- melt-quenched amorphous GeTeSe (atomic ratio Ge:Te:Se = 42:33:25): ML-r2SCAN with HSE06's shift (remark: a learned potential made the glass; this method failed a lab check) estimated Tauc gap 0.61 eV
- melt-quenched amorphous Si<sub>29.6</sub>Al<sub>3.1</sub>Sr<sub>1.7</sub>O<sub>65.6</sub>: ML-r2SCAN with HSE06's shift (remark: a learned potential made the glass; this method failed a lab check) estimated Tauc gap 7.20 eV
- melt-quenched amorphous Si–B–O–N (26.1 at.% Si, 14.1 at.% B, 32.9 at.% O and 26.9 at.% N): ML-r2SCAN with HSE06's shift (remark: a learned potential made the glass; this method failed a lab check) estimated Tauc gap 5.15 eV
- melt-quenched amorphous InZnSbTe (atomic ratio In:Zn:Sb:Te = 22:21:19:38): ML-r2SCAN with HSE06's shift (remark: a learned potential made the glass; this method failed a lab check) estimated Tauc gap 0.59 eV
- melt-quenched amorphous InAs (atomic ratio In:As = 56:44): ML-r2SCAN with HSE06's shift (remark: a learned potential made the glass; this method failed a lab check) estimated Tauc gap 0.56 eV
- melt-quenched amorphous Hf–Zr–O–N (17.7 at.% Hf, 17.7 at.% Zr, 51.6 at.% O and 12.9 at.% N): ML-r2SCAN with HSE06's shift (remark: a learned potential made the glass; this method failed a lab check) estimated Tauc gap 3.72 eV
- melt-quenched amorphous Zr<sub>12.7</sub>Si<sub>11.3</sub>La<sub>6.2</sub>Ti<sub>4.1</sub>O<sub>65.6</sub>: ML-r2SCAN with HSE06's shift (remark: a learned potential made the glass; this method failed a lab check) estimated Tauc gap 4.66 eV
- melt-quenched amorphous TaGeSbSe (atomic ratio Ta:Ge:Sb:Se = 22:19:25:34): ML-r2SCAN with HSE06's shift (remark: a learned potential made the glass; this method failed a lab check) estimated Tauc gap 1.24 eV
- melt-quenched amorphous Ti<sub>24.9</sub>Ge<sub>7.7</sub>Pb<sub>1</sub>O<sub>66.3</sub>: ML-r2SCAN with HSE06's shift (remark: a learned potential made the glass; this method failed a lab check) estimated Tauc gap 4.09 eV
- melt-quenched amorphous GeAsS (atomic ratio Ge:As:S = 29:50:21): ML-r2SCAN with HSE06's shift (remark: a learned potential made the glass; this method failed a lab check) estimated Tauc gap 0.81 eV
- amorphous Ge9Ag12Te64S15: ML-r2SCAN with HSE06's shift (remark: a learned potential made the glass; this method failed a lab check) estimated Tauc gap 0.43 eV
- melt-quenched amorphous Ta<sub>20.4</sub>Zr<sub>5.4</sub>Ti<sub>4.2</sub>O<sub>70.1</sub>: ML-r2SCAN with HSE06's shift (remark: a learned potential made the glass; this method failed a lab check) estimated Tauc gap 4.49 eV
- melt-quenched amorphous Zn<sub>21.2</sub>Mg<sub>12.6</sub>Sn<sub>8.6</sub>Al<sub>2.7</sub>O<sub>55</sub>: ML-r2SCAN with HSE06's shift (remark: a learned potential made the glass; this method failed a lab check) estimated Tauc gap 2.72 eV
- amorphous As5Se62Te33: ML-r2SCAN with HSE06's shift (remark: a learned potential made the glass; this method failed a lab check) estimated Tauc gap 0.87 eV
- melt-quenched amorphous Al–Si–O–N (19.7 at.% Al, 17.5 at.% Si, 59 at.% O and 3.8 at.% N): ML-r2SCAN with HSE06's shift (remark: a learned potential made the glass; this method failed a lab check) estimated Tauc gap 6.01 eV
- amorphous Ta75Y25 oxide: ML-r2SCAN with HSE06's shift (remark: a learned potential made the glass; this method failed a lab check) estimated Tauc gap 4.78 eV
- amorphous Ta₂O₅–Lu₂O₃–Al₂O₃ (49 mol% Ta₂O₅, 43 mol% Lu₂O₃, 8 mol% Al₂O₃): ML-r2SCAN with HSE06's shift (remark: a learned potential made the glass; this method failed a lab check) estimated Tauc gap 4.92 eV
- amorphous Ge48B37Si15 oxide: ML-r2SCAN with HSE06's shift (remark: a learned potential made the glass; this method failed a lab check) estimated Tauc gap 5.74 eV
- melt-quenched amorphous Sn<sub>22.1</sub>Nb<sub>6.6</sub>Y<sub>2.3</sub>Bi<sub>2</sub>O<sub>67.1</sub>: ML-r2SCAN with HSE06's shift (remark: a learned potential made the glass; this method failed a lab check) estimated Tauc gap 3.38 eV
- melt-quenched amorphous SnGeSe (atomic ratio Sn:Ge:Se = 21:10:69): ML-r2SCAN with HSE06's shift (remark: a learned potential made the glass; this method failed a lab check) estimated Tauc gap 1.20 eV
- melt-quenched amorphous LaPSe (atomic ratio La:P:Se = 7:11:82): ML-r2SCAN with HSE06's shift (remark: a learned potential made the glass; this method failed a lab check) estimated Tauc gap 1.48 eV
- melt-quenched amorphous SbTeSe (atomic ratio Sb:Te:Se = 25:23:52): ML-r2SCAN with HSE06's shift (remark: a learned potential made the glass; this method failed a lab check) estimated Tauc gap 0.90 eV
- melt-quenched amorphous Ta<sub>26.7</sub>Mg<sub>3.3</sub>O<sub>70</sub>: ML-r2SCAN with HSE06's shift (remark: a learned potential made the glass; this method failed a lab check) estimated Tauc gap 4.68 eV
- amorphous H76B17Zr7 oxide: ML-r2SCAN with HSE06's shift (remark: a learned potential made the glass; this method failed a lab check) estimated Tauc gap 5.79 eV